Surrogate-model predictions

compound; theory; remark; result
TiGa3(001) (I4/mmm) grown on Ti5Si3(0001) (P63/mcm); ML-r2SCAN+rVV10; -; separation work 3.14 J/m^2
Pt(100) (Fm-3m) grown on Ir2P(100) (Fm-3m); ML-r2SCAN+rVV10; -; separation work 5.35 J/m^2
LaTe(100) (Fm-3m) grown on AuSn(10-11) (P63/mmc); ML-r2SCAN+rVV10; -; separation work 1.42 J/m^2
Ni2Ge(100) (Pnma) grown on SrWO4(112) (I41/a); ML-r2SCAN+rVV10; this method failed a lab check: work of separation; separation work 0.98 J/m^2
LaZn5(10-10) (P6/mmm) grown on Cu2ZnSnS4(100) (I-4); ML-r2SCAN+rVV10; this method failed a lab check: work of separation; separation work 2.03 J/m^2
FeSi(110) (P213) grown on BN(110) (F-43m); ML-r2SCAN+rVV10; -; separation work 2.01 J/m^2
RbTmS2(10-14) (R-3m) grown on GeO2(100) (P42/mnm); ML-r2SCAN+rVV10; -; separation work 0.66 J/m^2
BN(0001) (P63/mmc) grown on BeF2(01-11) (P3121); ML-r2SCAN+rVV10; -; separation work 0.28 J/m^2
P6/mmm ThIr5(11-21) on Pm-3m PdCu3(111); ML-r2SCAN+rVV10; -; separation work 3.92 J/m^2
I4/mmm In(110) on Fddd RuAl2(111); ML-r2SCAN+rVV10; this method failed a lab check: work of separation; separation work 1.82 J/m^2
Hf2Ge(112) (I4/mcm) grown on Cr3C(010) (Pnma); ML-r2SCAN+rVV10; -; separation work 5.17 J/m^2
NbC(100) (Fm-3m) grown on NbP(001) (I41md); ML-r2SCAN+rVV10; -; separation work 3.16 J/m^2
LaRhO3(001) (Pnma) grown on CaZrO3(001) (Pnma); ML-r2SCAN+rVV10; -; separation work 3.18 J/m^2
ThNi2(10-10) (P6/mmm) grown on PdCu3(100) (Pm-3m); ML-r2SCAN+rVV10; -; separation work 3.44 J/m^2
Pb(111) on TaN-ended TaN(0001) (ε-TaN structure); ML-r2SCAN+rVV10; this method has passed no lab check, and failed one on pairs that react; ideal work of separation (W_sep) 1.08 J/m^2
R-3m Y2C(0001) on Pnma Ru2Si(100); ML-r2SCAN+rVV10; -; separation work 3.61 J/m^2
PdCoO2(0001) (R-3m) grown on Zr(0001) (P63/mmc); ML-r2SCAN+rVV10; -; separation work 6.17 J/m^2
Y2Ge2O7(001) (P43212) grown on SrHBr(001) (P4/nmm); ML-r2SCAN+rVV10; -; separation work 0.45 J/m^2
Pm-3n Mo3Ga(110) on Fm-3m CaSe(100); ML-r2SCAN+rVV10; this method failed a lab check: work of separation; separation work 1.73 J/m^2
LaPt2(110) (Fd-3m) grown on CuCl(110) (F-43m); ML-r2SCAN+rVV10; this method failed a lab check: work of separation; separation work 1.92 J/m^2
Sc2C(10-10) (P-3m1) grown on Co2FeAl(110) (Fm-3m); ML-r2SCAN+rVV10; -; separation work 2.41 J/m^2
NiS(11-20) (R3m) grown on TaN(10-11) (P-6m2); ML-r2SCAN+rVV10; -; separation work 3.36 J/m^2
PrCd(110) (Pm-3m) grown on ZnIn2Se4(100) (I-4); ML-r2SCAN+rVV10; this method failed a lab check: work of separation; separation work 1.63 J/m^2
CuS(0001) (P63/mmc) grown on BaF2(111) (Fm-3m); ML-r2SCAN+rVV10; this method failed a lab check: work of separation; separation work 0.46 J/m^2